Estimates for ideal, clean interfaces

## P63/mmc Cd(10-10) on Pm-3m CsPbBr3(110)
estimated r2SCAN+rVV10 results
remark: this method failed a lab check: work of separation
work of separation: 0.3 J/m²

## ZrSiS(001) grown on Cr(100)
estimated r2SCAN+rVV10 results
work of separation: 1.46 J/m²

## cubic LaAlO$_{3}$(110) grown on CsCuO(100)
estimated r2SCAN+rVV10 results
work of separation: 0.83 J/m²

## Zr$_{3}$GeO$_{8}$(101) grown on CaSO$_{4}$(001)
estimated r2SCAN+rVV10 results
work of separation: 1.19 J/m²